A fitted model's guesses for possibly hypothetical materials:

Formula	Space group	Functional	Onset of direct absorption at 1 per μm [eV]
Rb₃CrF₆	C2/m	ML-r2SCAN+U shifted to the HSE06 gap	7.76
C₄H₈ClTiOS	P2₁/c	ML-r2SCAN+rVV10 shifted to the HSE06 gap	3.81
Li3Mo2O6F5	P-1	ML-r2SCAN shifted to the HSE06 gap	4.61
Gd₆Si₃At₄F₂	Pna2₁	ML-r2SCAN+rVV10 shifted to the HSE06 gap	0.63
Rb₂NaAsS₄	C2/m	ML-r2SCAN+rVV10 shifted to the HSE06 gap	3.40
Bi₇ScSb₈O₃₂	C2	ML-r2SCAN shifted to the HSE06 gap	4.22
Ag₃BiS₃	R-3	ML-r2SCAN shifted to the HSE06 gap+SOC	1.49
Rb₅ClO₆	P4/nbm	ML-r2SCAN shifted to the HSE06 gap	3.74
Ba₃Ga₂TeO₉	P6₃mc	ML-r2SCAN+U shifted to the HSE06 gap	4.14
Cd₂TaO₄	P4₁22	ML-r2SCAN+U shifted to the HSE06 gap	1.63
KBi	Cmce	ML-r2SCAN shifted to the HSE06 gap	0.90
K₂TiFeSb₃Cl₄	Pmma	ML-r2SCAN+U+rVV10 shifted to the HSE06 gap	1.24
N17H18O2	Pm	ML-r2SCAN+rVV10 shifted to the HSE06 gap	3.50
BaHg(NbO₄)₂	Fmm2	ML-r2SCAN+U shifted to the HSE06 gap	3.01
Sb7H11AsO8Sr	P-1	ML-r2SCAN+rVV10 shifted to the HSE06 gap	3.19
Al₂GaPN₄	I-4	ML-r2SCAN shifted to the HSE06 gap	4.16
PbMoF₆	R-3	ML-r2SCAN+U shifted to the HSE06 gap	3.14
Tm₂Pu₄O₁₁	C2/c	ML-r2SCAN shifted to the HSE06 gap	2.88
TlUTeO₆	Imma	ML-r2SCAN shifted to the HSE06 gap	4.13
C₁₄H₁₀N₄O₆Lu	P-1	ML-r2SCAN+rVV10 shifted to the HSE06 gap	3.98
CaMnHf2Se6	C2/m	ML-r2SCAN shifted to the HSE06 gap	2.08
CaIrCl₆	C2/m	ML-r2SCAN+rVV10 shifted to the HSE06 gap	1.36
K₂SiBi₄Te₁₁	C2	ML-r2SCAN shifted to the HSE06 gap	1.41
Zn₃O₂(CO₃)	P1	ML-r2SCAN+rVV10 shifted to the HSE06 gap	4.71